1. elemental boron in Im-3m, #229, dilute Ir impurity: ML-r2SCAN meta-GGA heat of solution from its element 1.6 eV
2. single-layer WS2 supported on ZrSiTe: ML-r2SCAN+rVV10 with HSE06 band edges (remark: this method failed a lab check) electron barrier 1.1 eV
3. Ga0.8125In0.1875Sb/AlSb0.75As0.25 interface grown on In0.5Al0.5As(001): ML-HSE06+SOC (remark: this method failed a lab check) hole barrier from the first layer into the second 0.7 eV
4. La3BiSe6 in R-3, #148, at 300 K: ML-r2SCAN+rVV10 isotopically pure lattice thermal conductivity 1.6 W/(m K)